Values estimated by a neural network.

triclinic NbO3 [P-1, #2]
functional: ML-r2SCAN+rVV10
elastic constant (C44): 34.0 GPa

orthorhombic Ca2NiIrN2 [Pmmm, #47]
functional: ML-r2SCAN meta-GGA
elastic constant (C44): 38.4 GPa

monoclinic Ir2Al9 [P21/c, #14]
functional: ML-r2SCAN meta-GGA
elastic constant (C44): 84.2 GPa

MgAgAl4Ge2 [R-3m]
functional: ML-r2SCAN meta-GGA
elastic constant (C44): 31.0 GPa

orthorhombic In2PaO3 [Immm, #71]
functional: ML-r2SCAN meta-GGA
elastic constant (C44): 17.1 GPa

SrGd5Tl7Ga3 [Fmm2]
functional: ML-r2SCAN meta-GGA
elastic constant (C44): 30.7 GPa

orthorhombic Eu5Ga9Pd6Pt10 [Cmcm, #63]
functional: ML-r2SCAN meta-GGA
elastic constant (C44): 45.1 GPa

rhombohedral Sc4PdPt2Ag [R-3m, #166]
functional: ML-r2SCAN meta-GGA
elastic constant (C44): 39.6 GPa

hexagonal Ti3Ni3MoP2 [P63mc, #186]
functional: ML-r2SCAN meta-GGA
elastic constant (C44): 109.9 GPa

tetragonal ordered Na2Mg1.5Hg0.5Sn2Se5 [I-42d, #122]
functional: ML-r2SCAN meta-GGA
elastic constant (C44): 11.5 GPa

cubic BaZn4Ge12 [Im-3, #204]
functional: ML-r2SCAN meta-GGA
elastic constant (C44): 42.4 GPa

cubic Rb2Ni2(GeO3)3 [I213, #199]
functional: ML-r2SCAN meta-GGA
elastic constant (C44): 33.8 GPa

Ge6H10N4O4 [P-1]
functional: ML-r2SCAN+rVV10
elastic constant (C44): 10.9 GPa

orthorhombic Y14Ga3Ag4Ir9Pd4 [Cmce, #64]
functional: ML-r2SCAN meta-GGA
elastic constant (C44): 40.1 GPa

cubic Ac2Mg11Ni4Ge10 [I23, #197]
functional: ML-r2SCAN meta-GGA
elastic constant (C44): 40.6 GPa

rhombohedral Sr2CoNbO6 [R-3, #148]
functional: ML-r2SCAN+U
elastic constant (C44): 92.1 GPa

tetragonal LaPd2In9 [I41/amd, #141]
functional: ML-r2SCAN meta-GGA
elastic constant (C44): 19.0 GPa

tetragonal Sr2PdAu3Al4 [P-4m2, #115]
functional: ML-r2SCAN meta-GGA
elastic constant (C44): 33.9 GPa

tetragonal AgZnVO4 [I-4, #82]
functional: ML-r2SCAN meta-GGA
elastic constant (C44): 13.8 GPa

hexagonal ZrZn3Al2 [P63/mmc, #194]
functional: ML-r2SCAN meta-GGA
elastic constant (C44): 62.8 GPa

monoclinic Nb12V6Fe3Ni3C4 [C2, #5]
functional: ML-r2SCAN meta-GGA
elastic constant (C44): 94.9 GPa

tetragonal NbCuGe [I4/mmm, #139]
functional: ML-r2SCAN meta-GGA
elastic constant (C44): 83.0 GPa

Pb3HfTi2O9 [Pmm2]
functional: ML-r2SCAN meta-GGA
elastic constant (C44): 46.9 GPa

orthorhombic TaCrB4 [Pbam, #55]
functional: ML-r2SCAN meta-GGA
elastic constant (C44): 216.7 GPa

cubic TiAl12 [Fm-3m, #225]
functional: ML-r2SCAN meta-GGA
elastic constant (C44): 39.4 GPa

rhombohedral LiNb3VO8 [R3m, #160]
functional: ML-r2SCAN+rVV10
elastic constant (C44): 46.8 GPa

orthorhombic Pa2U2C3 [Pnma, #62]
functional: ML-r2SCAN meta-GGA
elastic constant (C44): 75.3 GPa

hexagonal InVAl [P63/mmc, #194]
functional: ML-r2SCAN meta-GGA
elastic constant (C44): 60.9 GPa

monoclinic ZnCuSrF6 [C2, #5]
functional: ML-r2SCAN+U and HSE06
elastic constant (C44): 28.6 GPa

hexagonal La2LuVSb2S9 [P63mc, #186]
functional: ML-r2SCAN meta-GGA
elastic constant (C44): 26.1 GPa

monoclinic Ba2AgScSe4 [P2/m, #10]
functional: ML-r2SCAN meta-GGA
elastic constant (C44): 24.5 GPa

cubic Cu7Al [Fm-3m, #225]
functional: ML-r2SCAN meta-GGA
elastic constant (C44): 95.4 GPa